Surrogate-model predictions

[ML-estimated HSE06] 2H-MoS2 [P63/mmc], Fe_Mo-V_S complex: binding energy of the neutral pair = 0.09 eV
[ML-estimated HSE06] InGaZnO4 [P2/m], nearest-neighbor pair of an Al atom occupying a Ga site and an Ag atom occupying an In site, an ordered alloy: neutral binding energy = 0.08 eV
[ML-estimated HSE06] bulk 2H-WS2, Al-on-W substitution and one H atom in an interstitial position on neighbouring sites: binding energy (positive if they attract) (Al_W(-2) + H_i(+1) → Al_W–H_i(-1)) = 1.5 eV
[ML-HSE06] 4H-SiC, F_Si substitution paired with a N_i interstitial: charge-neutral pair binding energy = 3.8 eV
[estimated HSE06] α-quartz SiO2, Li_i defect paired with a single O vacancy at nearest-neighbour distance: binding energy (positive if they attract) (Fermi level at the conduction band's bottom) = 0.85 eV
[surrogate HSE06] wurtzite GaN [P63mc], complex of In on the Ga site and an extra, interstitial Co atom: association energy for In_Ga(0) + Co_i(+2) → In_Ga–Co_i(+2) = 0.02 eV
[surrogate HSE06] baddeleyite (ZrO2), extra, interstitial F atom paired with interstitial N: fixed-charge binding energy for F_i(-1) + N_i(+2) → F_i–N_i(+1) = 1.15 eV
[ML-estimated HSE06] wurtzite AlN, Ti substituting for Al immediately neighbouring Be at an interstitial site: E_B (neutral) = 0.89 eV
[ML-estimated HSE06] β-Ga2O3, nearest-neighbor pair of a Cu interstitial and a Cl_O substitution: complex binding energy for total charge 0 = 0.74 eV
[ML-predicted HSE06] bixbyite In2O3 [Ia-3], O vacancy beside Be substituting for In: energy lowering upon pairing, Be_In(-1) + v_O(+2) → Be_In–v_O(+1) = 1.74 eV
[estimated HSE06] HfZrO4 [Pc], nearest-neighbour configuration of the Sr_Hf substitutional defect and the Ti-on-Zr substitution, an ordered alloy: pair binding energy at total charge -2 = 0.32 eV
[surrogate HSE06] ferroelectric orthorhombic HfO2, F_O-Cu_i pair: binding energy with the Fermi level at the conduction band's bottom = 1.22 eV
[surrogate HSE06] hafnon, HfSiO4, Re_Hf substitutional defect and F on the O sublattice on neighbouring sites: neutral binding energy = 1.68 eV
[ML-predicted HSE06] silicon, complex of a single Cr interstitial and one Fe atom in an interstitial position at nearest-neighbour separation: complex binding energy, Cr_i(0) + Fe_i(0) → Cr_i–Fe_i(0) = 0.56 eV
[ML-HSE06] rutile GeO2 [P42/mnm], one Mg atom in place of a host Ge atom adjacent to the Hf_Ge substitutional defect: stabilization energy of the pair in Hf_Ge(0) + Mg_Ge(-1) → Hf_Ge–Mg_Ge(-1) = 0.27 eV
[surrogate HSE06] β-Si3N4, P_Si-Zr_Si complex: charge-conserving binding energy for P_Si(+1) + Zr_Si(0) → P_Si–Zr_Si(+1) = 0.28 eV
[ML-predicted HSE06] hexagonal La2O3 [P-3m1], complex of substitutional phosphorus on the lanthanum sublattice and silicon in place of one lanthanum atom: complex binding energy, P_La(0) + Si_La(+1) → P_La–Si_La(+1) = 0.81 eV
[ML-HSE06] alpha-Al2O3 [R-3c], C on Al's site next to Sn on Al's site: association energy for C_Al(+1) + Sn_Al(+1) → C_Al–Sn_Al(+2) = 0.37 eV
[ML-estimated HSE06] cuprite Cu2O, beryllium substituting for copper next to chlorine on the oxygen site: stabilization energy of the pair in Be_Cu(+1) + Cl_O(-1) → Be_Cu–Cl_O(0) = 1.26 eV